formula; symmetry; method; predicted absorption edge offset above E_g [eV]
La2Ga4O9; #55; ML-r2SCAN shifted to the HSE06 gap; 0.165
BaWF6; #12; ML-r2SCAN+U shifted to the HSE06 gap; 2.708
CsRbCr2Te2O12; Cm; ML-r2SCAN shifted to the HSE06 gap; 0.049
C14H18I4O4P2; #8; ML-r2SCAN+rVV10 shifted to the HSE06 gap; 0.068
Rb3Tl3Zn2CdBr18; C2/m; ML-r2SCAN+rVV10 shifted to the HSE06 gap; 0.146
InVSbF6; #143; ML-r2SCAN+U+rVV10 shifted to the HSE06 gap; 0.215
CaLaGa3S7; #35; ML-r2SCAN+rVV10 shifted to the HSE06 gap; 0.278
BaSr2S3; #164; ML-r2SCAN+rVV10 shifted to the HSE06 gap; 0.356
CaBi6O4(SbO4)4; #2; ML-r2SCAN shifted to the HSE06 gap + SOC; 0.157
NaScTe2; #10; ML-r2SCAN+rVV10 shifted to the HSE06 gap; 0.743
Ag6V2S5(AsS4)2; #15; ML-r2SCAN shifted to the HSE06 gap; 0.074
Rb2Cu2HfSe4; #21; ML-r2SCAN+rVV10 shifted to the HSE06 gap; 0.360
RbNaMnBr4; #11; ML-r2SCAN+U+rVV10 shifted to the HSE06 gap; 0.204
FrPt2Te3; #166; ML-r2SCAN+rVV10 shifted to the HSE06 gap; 0.070
Pb3(AsO4)Br3; R3m; ML-r2SCAN+rVV10 shifted to the HSE06 gap; 0.104
AgIn(CrO4)2; C2/m; ML-r2SCAN shifted to the HSE06 gap; 0.108